Estimates for ideal, clean interfaces

{"compound": "orthorhombic TaB(111)/rhombohedral HgIn(11-20) stack", "method": "ML-r2SCAN+rVV10", "interfacial work of separation [J/m^2]": 2.2}
{"compound": "tetragonal CaZnF4(101)/orthorhombic InGaN2(100) [wurtzite (11-20)] stack", "method": "ML-r2SCAN+rVV10", "interfacial work of separation [J/m^2]": 1.4}
{"compound": "cubic Cu(100)/cubic SrMg(110) stack", "method": "ML-r2SCAN+rVV10", "interfacial work of separation [J/m^2]": 2.1}
{"compound": "Zn(0001) deposited on graphite-type C(0001)", "method": "ML-r2SCAN+rVV10", "remark": "this method failed its lab check", "interfacial work of separation [J/m^2]": 0.3}
{"compound": "I4/mcm W2B(101) on F-43m AlSb(110)", "method": "ML-r2SCAN+rVV10", "remark": "this method failed a lab check: work of separation", "interfacial work of separation [J/m^2]": 2.6}
{"compound": "cubic RbAu(110)/tetragonal ZnCN2(110) stack", "method": "ML-r2SCAN+rVV10", "interfacial work of separation [J/m^2]": 0.6}
{"compound": "P4/mmm CuAu(001) on Pbam Ru5Si3(010)", "method": "ML-r2SCAN+rVV10", "interfacial work of separation [J/m^2]": 3.5}
{"compound": "hexagonal K3Bi(10-10)/trigonal SrMg2Sb2(0001) stack", "method": "ML-r2SCAN+rVV10", "interfacial work of separation [J/m^2]": 0.5}
{"compound": "Ti(0001) deposited on Al-terminated Ta2AlC(0001)", "method": "ML-r2SCAN+rVV10", "remark": "this method has passed no lab check, and failed one on pairs that react", "interfacial work of separation [J/m^2]": 3.9}
{"compound": "hexagonal Ti(0001)/rhombohedral PdCoO2(0001) stack", "method": "ML-r2SCAN+rVV10", "interfacial work of separation [J/m^2]": 7.8}
{"compound": "Fm-3m Li2Te(111) on R-3m Sr2NI(10-14)", "method": "ML-r2SCAN+rVV10", "interfacial work of separation [J/m^2]": 0.7}
{"compound": "cubic K(100)/cubic NiSi2(110) stack", "method": "ML-r2SCAN+rVV10", "interfacial work of separation [J/m^2]": 1.1}
{"compound": "orthorhombic CaZrO3(010)/tetragonal K2MgH4(001) stack", "method": "ML-r2SCAN+rVV10", "interfacial work of separation [J/m^2]": 1.4}
{"compound": "trigonal PdTe2(0001)/tetragonal Ba2HfS4(001) stack", "method": "ML-r2SCAN+rVV10", "remark": "this method failed a lab check: work of separation", "interfacial work of separation [J/m^2]": 0.4}
{"compound": "tetragonal Ir3Si(110)/rhombohedral BiI3(0001) stack", "method": "ML-r2SCAN+rVV10", "remark": "this method failed a lab check: work of separation", "interfacial work of separation [J/m^2]": 1.2}
{"compound": "rhombohedral MgPSe3(0001)/tetragonal Cu2CdGeTe4(103) stack", "method": "ML-r2SCAN+rVV10", "interfacial work of separation [J/m^2]": 0.2}
{"compound": "P63/mcm Hf5Si3(10-10) on Fm-3m TbAs(100)", "method": "ML-r2SCAN+rVV10", "interfacial work of separation [J/m^2]": 2.4}
{"compound": "tetragonal RuO2(110)/trigonal BeF2(10-11) stack", "method": "ML-r2SCAN+rVV10", "remark": "this method failed a lab check: work of separation", "interfacial work of separation [J/m^2]": 0.8}
{"compound": "trigonal PtSe2(0001)/cubic YH2(111) stack", "method": "ML-r2SCAN+rVV10", "interfacial work of separation [J/m^2]": 1.7}
{"compound": "cubic Rh2P(111)/cubic Nb3Te(111) stack", "method": "ML-r2SCAN+rVV10", "interfacial work of separation [J/m^2]": 3.7}
{"compound": "trigonal NiTe2(0001)/cubic TmAu(111) stack", "method": "ML-r2SCAN+rVV10", "interfacial work of separation [J/m^2]": 2}
{"compound": "hexagonal SrAg5(11-21)/hexagonal Ru(10-11) stack", "method": "ML-r2SCAN+rVV10", "interfacial work of separation [J/m^2]": 2.8}
{"compound": "cubic RuAl(110)/tetragonal PbTiO3(100) stack", "method": "ML-r2SCAN+rVV10", "remark": "this method failed a lab check: work of separation", "interfacial work of separation [J/m^2]": 1.9}
{"compound": "P21/m Ir4Si5(001) on Fdd2 Y3Ge5(011)", "method": "ML-r2SCAN+rVV10", "interfacial work of separation [J/m^2]": 2.6}